# Estimates from a network trained on simulations for possibly hypothetical materials (not first-principles results)

formula  symmetry  theory  modulus of elasticity in shear [GPa]
monoclinic MgCdZn2O4  Pm  ML-r2SCAN meta-GGA  34.2
monoclinic MgCoCl4  P2/m  ML-r²SCAN+U+rVV10  14.5
La3ScMo2O12  C2/c  ML-r2SCAN meta-GGA  42.3
tetragonal Cu4Te5O12Cl4  P4/n  ML-r2SCAN meta-GGA  21.4